Bi4 Ca1 O13 Si3 (space group P6₃, No. 173), (10-10)-oriented surface; ML-r2SCAN; E_surf 0.8 J m-2